The ML-estimated phononic thermal conductivity exhibited by NiGeSe is 2.14 W/(m K). The ML-estimated band gap energy exhibited by CuIn0.78Al0.22Te2 is 1.23 electron-volts. The ML-estimated elastic stiffness c_12 exhibited by Ta0.11W0.89 is 195 GPa. The ML-estimated linear thermal expansion coefficient exhibited by As3FNi5O12 is 7.8 ×10⁻⁶ K⁻¹.